These calculated values have been blurred a little, so none is exact

formula & symmetry & case & functional & E$_{mig}$ along [0 0 1] [eV] \\
\hline
polar orthorhombic hafnium dioxide & Pca2$_{1}$ & diffusion of interstitial hydrogen, q = +1 & approximate r2SCAN & 0.86 \\